# Values estimated by a neural network for known or invented materials (not first-principles results)

ML-DFT-HSE06 run on huntite-type YSc₃(BO₃)₄ finished: reflectance below the gap = 0.081
ML-DFT-r2SCAN run on LuAl(BO3)2 in R-3 finished: reflectance below the gap = 0.079
ML-DFT-r2SCAN run on K₄ZnW₃O₁₂ in #2 finished: reflectance below the gap = 0.0579
ML-DFT-HSE06 run on Cs2LiLuCl6 in P1 finished: reflectance below the gap = 0.0609
ML-r²SCAN+U+rVV10 and HSE06 run on C₆H₁₂MnO₁₄Te₂ in #2 finished: reflectance below the gap = 0.0676
ML-r²SCAN and r²SCAN+rVV10 run on Ge₂TeSe in #160 finished: reflectance below the gap = 0.345
ML-DFT-HSE06 run on SrLaYMg₉Zn₃O₁₆ in #1 finished: reflectance below the gap = 0.089
ML-DFT-HSE06 run on Ra₃MnCrO₈ in #160 finished: reflectance below the gap = 0.114
ML-r²SCAN and r²SCAN+rVV10 run on Fr₇Mn₄TlS₈ in #3 finished: reflectance below the gap = 0.131
ML-r²SCAN and r²SCAN+rVV10 run on BaBiAgSe₃ in #63 finished: reflectance below the gap = 0.266
ML-DFT-HSE06 run on GaSi₃C₃P in #6 finished: reflectance below the gap = 0.219
ML-DFT-r2SCAN run on AlSiO3 in Pbcm finished: reflectance below the gap = 0.0652
ML-DFT-HSE06 run on Cd2(Hf2O5)(HfO3) in P-1 finished: reflectance below the gap = 0.107
ML-DFT-HSE06 run on Gd4Y2ZrO10 in Pna21 finished: reflectance below the gap = 0.145
ML-DFT-HSE06 run on Tl₂O₂ in #189 finished: reflectance below the gap = 0.184
ML-r²SCAN and HSE06 run on LiUN₂ in #141 finished: reflectance below the gap = 0.214
ML-r²SCAN and r²SCAN+rVV10 run on BaCaTe₄ in #125 finished: reflectance below the gap = 0.250
ML-DFT-r2SCAN run on SrAg2V4O12 in P4/nbm finished: reflectance below the gap = 0.123
ML-DFT-r2SCAN run on CdSi₂O₅ in #55 finished: reflectance below the gap = 0.092
ML-DFT-HSE06 run on Ni(SeO₃)₂ in #14 finished: reflectance below the gap = 0.155
ML-r²SCAN and r²SCAN+rVV10 run on Zn₄(P₂Se₆)₃ in #5 finished: reflectance below the gap = 0.201
ML-DFT-HSE06 run on Ba₄Ti₃IrO₁₂ in #111 finished: reflectance below the gap = 0.157
ML-DFT-HSE06 run on ZnAl₂SnO₆ in #160 finished: reflectance below the gap = 0.087
ML-DFT-HSE06 run on MnZnO3 in P-1 finished: reflectance below the gap = 0.164